Estimates from a network trained on simulations for possibly hypothetical materials:

[ML-r²SCAN] Sr2Mg3Ga (C2/c, No. 15): lowest-energy plasmon = 10.2 eV